Estimated by a model fitted to DFT

Formula & System & Method & Result \\
\hline
c-Si & ($\mathrm{Va_{Si}}$–$\mathrm{Ni_{i}}$) defect complex & surrogate HSE06 & binding energy (positive if they attract) (between neutral defects) 1.33 eV \\
wurtzite GaN & ($\mathrm{In_{Ga}}$–$\mathrm{Fe_{i}}$) defect complex & surrogate HSE06 & binding energy (positive if they attract) (In_Ga(0) + Fe_i(+1) → In_Ga–Fe_i(+1)) 0.02 eV \\